Surrogate-model predictions for known or invented materials (not first-principles results):

[ML-r²SCAN] a-(HfO2)0.511(ZrO2)0.315(La2O3)0.087(MgO)0.087 (remark: a learned potential made the glass): dielectric constant κ (static) = 21
[ML-r2SCAN+rVV10] Fm-3m NdTe(100) deposited on Pm-3m CoAl(100), lattice match 3 (remark: this method failed a lab check): W_sep = 2.8 J/m2